GaSb(110)/V<sub>2</sub>MoO<sub>8</sub>(010) heterojunction by ML-r2SCAN+rVV10 with HSE06 band edges => valence offset (film less substrate) 1.7 eV
PbSe(100)/rhombohedral LaAlO<sub>3</sub>(11-20) heterojunction by ML-r2SCAN+rVV10 with HSE06 band edges => valence offset (film less substrate) 2.9 eV